Estimated by a model fitted to DFT

4H-SiC [P63mc], Ga on Si's site next to Zn on Si's site | ML-estimated HSE06 | complex binding energy for Ga_Si (q = -1) + Zn_Si (q = -2) ⇌ (Ga_Si–Zn_Si) (q = -3) (positive = bound) -1.01 eV
c-silicon, S–Mn complex (S_Si–Mn_i) | ML-HSE06 (remark: shallow levels aren't counted) | (2+/+) CTL above the VBM 0.12 eV